Surrogate-model predictions

crystal, method, remark, work of separation [J/m²]
HfH2 (101)/CdBr2 (0001) [4H polytype] stack, surrogate r2SCAN+rVV10, this method failed a lab check: work of separation, 0.27
P-4m2 InGaAs2(100) [zincblende (110)] on Fd-3m ZnGa2O4(110), surrogate r2SCAN+rVV10, -, 1.18